* Fe₂TeSn (No. 115): ML-r2SCAN+rVV10 mean linear thermal expansion at 300 K 12.2 ppm/K